All results below come from a machine-learned surrogate that estimates what the named method would give; none is a calculation or measurement. Some random noise has been added.

The ML-hybrid DFT (HSE06) pairing energy for neutral pair from neutral constituents (isolated defects minus complex) for an O–Au defect pair (Oᵢ–Auᵢ) in cubic yttrium oxide (Ia-3) is 1.85 eV.
The ML-hybrid DFT (HSE06) result for the binding energy (positive if they attract) (between neutral defects) of the C–Pd complex (Cᵢ–Pd_{Ge}) in Ge is 1.5 eV.
The ML-hybrid DFT (HSE06) result for the E_bind (neutral defects, > 0 is attractive) of Na on Si's site next to Zn on Ge's site in zinc-blende SiGe (F-43m, an ordered alloy) is 1.5 eV.
With the ML-DFT (r2SCAN) functional, the work of separation after relaxation for TiN (001) on NiGe (111) with a sheet density of 1.1e15 Cl atoms per cm² between them (remark: not checked against measurements) works out to about 0.7 J m⁻².
Checked the ML-DFT (r2SCAN) segregation energy per dopant atom for C at an interstitial site at the NiP/Si (110) interface (remark: an idealized interface) and got -1.8 eV.
The ML-DFT (r2SCAN) value of the film-substrate work of separation (including relaxation, with the impurity remaining on the surface where it is more stable) for an overlayer of Ga (010) on WSi2 (001) with H at a dose of 6.5e14 cm^-2 at the buried interface (remark: not checked against measurements) is 1.84 J m⁻².
We consider an interstitial Na atom in the interfacial region of Ta3Sn/Si (111) (remark: an idealized interface), for which the ML-DFT (r2SCAN) segregation energy (best interface site versus semiconductor bulk, negative values favour pile-up) is about -1.1 eV.
If you need the interfacial work of separation (both surfaces relaxed, impurity retained by the one that binds it more strongly) for a film of Rh (111) on BeAl2O4 (100) with 6.2e14 atoms/cm² of B at the interface (remark: not checked against measurements), ML-DFT (r2SCAN) gives 1.9 J m⁻².
When a complex of Ta at an interstitial site and O-site S in tetragonal strontium titanate is treated with ML-hybrid DFT (HSE06), the pairing energy (isolated defects minus complex) for neutral defects is 1.1 eV.
The ML-DFT (r2SCAN) prediction for the solute segregation energy (energy with the dopant at its preferred interface site less that with it in the semiconductor) of an extra Zr atom between lattice sites at the buried interface of ReSi-covered Si (111) (remark: an idealized interface) is -2.11 eV.
The E_b (neutral pair from neutral constituents, positive = bound) for a nearest-neighbor F_Ge–Ta_Si pair in zinc-blende SiGe (ordered mixed crystal), according to ML-hybrid DFT (HSE06), is 2.58 eV.
For reference, the ML-DFT (r2SCAN) interfacial segregation energy (energy at the preferred interface site, taking the semiconductor interior as zero) for an interstitial vanadium atom at the interface of CoSi2 (fluorite type) on SiGe (100) (remark: an idealized interface) is about -3.7 eV.
Question: For an extra Co atom between lattice sites at the HfB2/Si (100) interface (remark: an idealized interface), what is the interface segregation energy (lowest-energy interface site minus semiconductor bulk site) in ML-DFT (r2SCAN)? Answer: about -2.6 eV.
Turning to one Sc atom in an interstitial position located at the SiGe (100)/a-Ti0.8Si0.2O2 boundary (remark: an idealized interface; a learned potential made the glass), the ML-DFT (r2SCAN) segregation energy (best interface site versus semiconductor bulk, negative values favour pile-up) amounts to -5.0 eV.
As for the complex formed when interstitial Pd joins a cluster of two As substituted next to a vacancy in Si-I, the incremental binding energy (separate cluster and interstitial minus the combined complex, all neutral) with ML-hybrid DFT (HSE06) comes out at 3.2 eV.
